# Predictions of a model fitted to DFT for known or invented materials (not simulated directly)

ML-r²SCAN+U predicts that triclinic MnHCl (P-1, #2) has a bulk modulus of 20.2 GPa.
ML-DFT-r2SCAN predicts that monoclinic Sr2BN2Br(210) surface (P21/m, #11) (from the bulk band edges) has an ionization potential of 4.19 eV.